Learned estimates of DFT results for possibly hypothetical materials.

ML-r2SCAN meta-GGA run on intermetallic Ba6PtAg (P-31c) finished: net spin moment = 0.053 μB/atom
ML-r²SCAN+D4 run on ScVTe4 (scandium vanadium telluride) (P2/m) finished: net spin moment = 0.189 μB/atom